fluorite-structured CeO$_{2}$ (110)/Cu (111) interface by ML-r2SCAN+rVV10 with HSE06 band edges → n-type Schottky barrier height 0.9 eV
tetragonal Mo$_{5}$Zn$_{4}$ in #87 by ML-DFT (r2SCAN) → heat of formation 0.0 eV/atom
a-Co$_{0.47}$Ca$_{0.33}$B$_{0.2}$ by ML-DFT (r2SCAN) (remark: a learned potential made the glass) → formation energy per atom 0.0 eV/atom
amorphous Ga66Zn23Mg11 oxide by ML-r2SCAN with HSE06's shift (remark: a learned potential made the glass; this method failed a lab check) → predicted Tauc optical gap 3.1 eV